Predictions of a model fitted to DFT (not first-principles results)

With ML-r²SCAN, we obtain for NaBrO₃(101̄1) surface (No. 167) an isotropic part of the surface stress tensor (positive for tension) of 0.13 N/m.